Note: every value here is a machine-learned estimate of the named method's result; none was calculated or measured. Some random noise has been added.

If ML-predicted r2SCAN is used for a layer of Ir(001) on a substrate of IrO2(110) (rutile structure) with B at 2.5 atoms per nm² sandwiched between them (remark: not checked against measurements), the resulting work of adhesion (energy per area to part the interface into relaxed surfaces, leaving the impurity where the energy is lower) is about 2.04 J/m2.
For α-cristobalite-type SiO2(101) covered first with P impurities at 6.1e14 cm⁻² and then with Cu(001) (remark: this method failed a lab check: a work of adhesion's change between two substrates), ML-predicted r2SCAN+rVV10 gives the interfacial work of separation as about 0.25 J/m².
The ML-predicted r2SCAN work of separation (relaxed separated slabs minus the joined interface, per unit area, with the impurity on its preferred side) for the Au(111)/CoSi(110) (FeSi structure) junction incorporating B at a dose of 7.4e14 cm^-2 (remark: not checked against measurements) is about 1.6 J/m².
This section concerns Bi(0001)/W-ended WC(0001) (tungsten carbide structure) with 6.8 atoms of Cl per square nanometre between film and substrate (remark: this method has passed no lab check, and failed one on pairs that react), whose relaxed work of separation (cost per unit area of detaching the film, with the impurity on the more favourable face) in ML-predicted r2SCAN+rVV10 is 0.35 J/m2.
In this work, the work of separation (relaxed, with the impurity staying on whichever surface gives the lower energy) for the Bi(0001)/MoN-ended δ-MoN-type MoN(11-20) stack with 1.43 ML of Cl between the layers (remark: not checked against measurements) at the ML-predicted r2SCAN level is about 0.3 J/m².
Result for the W(110)/Pd2Si(11-21) (Fe2P structure) junction incorporating H at an areal density of 4.7 nm^-2 (remark: not checked against measurements), ML-predicted r2SCAN level, relaxed film-substrate work of separation: 2.6 J/m².
Next is the Na(110)-on-rock salt-type BaO(001) interface carrying 8.2 atoms of C per square nanometre (remark: this method failed a lab check: a work of adhesion's change between two substrates), where ML-predicted r2SCAN+rVV10 puts the work of separation (relaxed separated slabs minus the joined interface, per unit area, with the impurity on its preferred side) at about 0.7 J/m².
